Surrogate-model predictions

estimated HSE06 hybrid DFT gives an I–Ti defect pair (I$_\text{O}$–Ti$_\text{Zn}$) in wurtzite ZnO a pair binding energy for I$_\text{O}^{+}$ + Ti$_\text{Zn}^{+}$ + e⁻ -> (I$_\text{O}$–Ti$_\text{Zn}$)$^{+}$ (positive means attraction) of -0.31 eV.

ML-predicted HSE06 hybrid DFT predicts that a Cd–La defect pair (Cd$_\text{Zr}$–La$_\text{Hf}$) in monoclinic HfZrO$_{4}$ (space group Pc) (ordered mixed crystal) (remark: shallow levels aren't counted) has an E(-/3-) - E$_{VBM}$ of 1.46 eV.

estimated HSE06 hybrid DFT gives a Ta–Be defect pair (Ta$_\text{Ga}$–Be$_\text{i}$) in ZB GaAs a pair binding energy for Ta$_\text{Ga}^{0}$ + Be$_\text{i}^{2+}$ -> (Ta$_\text{Ga}$–Be$_\text{i}$)$^{2+}$ (positive means attraction) of 0.5 eV.

surrogate HSE06 hybrid DFT gives Se on C's site next to interstitial Co in 3C-SiC (space group F-43m) (remark: shallow levels aren't counted) an E(3+/2+) - E$_{VBM}$ of 1.86 eV.